Surrogate-model predictions

Cd on Ga's site next to Zn on Ga's site in wurtzite GaN in P63mc was studied in surrogate HSE06 hybrid DFT, where its binding energy of the complex (energy cost of separating the pair) for neutral defects equals 0.36 eV.